Properties predicted by machine learning for materials that may not exist (not calculations).

[ML-r²SCAN with HSE06 band edges] orthorhombic magnesium chromate (space group Cmcm), Al dopant on a Mg site (AlMg) (remark: further charges may be stable): (0/+1) CTL above the VBM = 2.7 eV
[ML-r²SCAN with HSE06 band edges] pyrite-type platinum diarsenide, O dopant on an As site (OAs) (remark: further charges may be stable): (0/+1) CTL above the VBM = 0.5 eV
[ML-DD-RSH-CAM] tetragonal AgInGeTe4 (space group I-4), Sn dopant on an In site (SnIn) (remark: further charges may be stable): (0/+1) CTL above the VBM = 1.0 eV
[ML-HSE06] Cs2ZnSnSe4 (space group P2/c), interstitial Cs (remark: further charges may be stable): (0/+1) CTL above the VBM = 2.2 eV